# Learned estimates of DFT results for materials that may not exist (not first-principles results)

We ran ML-r²SCAN on Ba3(VO)2(PO4)4 (space group P-1) and found that its mean sound velocity v$_m$ is 3.03 km s⁻¹.
We ran ML-r2SCAN+rVV10 on C11H10ClN3O (space group P-1) and found that its mean sound velocity v$_m$ is 2.10 km s⁻¹.
We ran ML-r²SCAN on ordered Hf$_{0.5}$Zr$_{1.5}$S$_3$ (space group Ama2) and found that its mean sound velocity v$_m$ is 3.49 km s⁻¹.
We ran ML-r²SCAN on Ba$_2$Mg$_2$SiGe$_2$O$_{10}$ (space group P$\bar{4}$2$_1$m) and found that its mean sound velocity v$_m$ is 3.46 km s⁻¹.